Surrogate-model predictions

HfRu (100) [Pm-3m] deposited on FeNi (001) [P4/mmm] was studied in ML-estimated r²SCAN+rVV10, where its work of separation equals 4.17 J/m².
YOF (0001) [R-3m] deposited on Ba2ZnAs2 (010) [Ibam] was studied in ML-estimated r²SCAN+rVV10, where its work of separation equals 0.35 J/m².
Within ML-estimated r²SCAN+rVV10, Pm-3n Mo3Si(111) on Fm-3m SrF2(111) (remark: this method failed a lab check: work of separation) is found to have a work of separation of 1.35 J/m².
Within ML-estimated r²SCAN+rVV10, B (10-11) [R-3m] deposited on BaAgSb (0001) [P63/mmc] is found to have a work of separation of 0.9 J/m².
Within ML-estimated r²SCAN+rVV10, RbTbS2 (10-14) [R-3m] deposited on As2O5 (100) [P212121] is found to have a work of separation of 1.26 J/m².
Rh(111) on ZnF2(110) (rutile structure) was studied in ML-estimated r²SCAN+rVV10 (remark: this method failed a lab check: a work of adhesion's change between two substrates), where its work of separation equals 0.77 J/m².
CrB4 (101) [Pnnm] deposited on NdCd (100) [Pm-3m] was studied in ML-estimated r²SCAN+rVV10, where its work of separation equals 3.79 J/m².
CoGe (100) [C2/m] deposited on In (110) [I4/mmm] was studied in ML-estimated r²SCAN+rVV10, where its work of separation equals 1.89 J/m².
Fm-3m TaC(100) on Pnma IrSi(010) was studied in ML-estimated r²SCAN+rVV10, where its work of separation equals 2.47 J/m².
ZrW2 (100) [Fd-3m] deposited on BiOCl (001) [P4/nmm] was studied in ML-estimated r²SCAN+rVV10 (remark: this method failed a lab check: work of separation), where its work of separation equals 1.17 J/m².
Within ML-estimated r²SCAN+rVV10, Pnma NiSi(001) on I41/amd HfSiO4(110) (remark: this method failed a lab check: work of separation) is found to have a work of separation of 1.02 J/m².
Within ML-estimated r²SCAN+rVV10, ThP (100) [Fm-3m] deposited on Hf2Ge (211) [I4/mcm] is found to have a work of separation of 2.04 J/m².